Estimated by a model fitted to DFT

Pm-3n V3Si(100) on Pm-3m LuMg(100) was studied in ML-r2SCAN+rVV10, where its separation work equals 3.11 J m-2.
RuAl(110) deposited on B$_{2}$O$_{3}$(01$\bar{1}$1) was studied in ML-r2SCAN+rVV10 (remark: this method failed a lab check: a work of adhesion's change between two substrates), where its ideal work of separation (W$_{sep}$) equals 0.61 J m-2.
Within ML-r2SCAN+rVV10, Ta$_{2}$AlC(0001) deposited on wurtzite CuI(10$\bar{1}$0) (remark: this method failed a lab check: work of separation) is found to have a separation work of 1.68 J m-2.
Ag(111) deposited on ZrC(110) was studied in ML-r2SCAN+rVV10 (remark: this method has passed no lab check, and failed one on pairs that react), where its ideal work of separation (W$_{sep}$) equals 2.59 J m-2.